These calculated values have been blurred a little, so none is exact

- HfZrO4 (space group Pc), extra, interstitial O atom, an ordered alloy: approximate HSE06 E(0/-2) − E_VBM 2.64 eV
- monoclinic ZrO2, interstitial F atom and Cl occupying one O site side by side: approximate HSE06 +2/0 ionization level above the VBM 1.6 eV
- 4H-SiC, nearest-neighbor pair of interstitial H and interstitial C: approximate HSE06 E(+1/0) − E_VBM 1.39 eV
- rock-salt MgO, 1NN complex of a single Mg vacancy with a vacant Mg site: approximate HSE06 (-2/-3) level measured from the valence band maximum 2 eV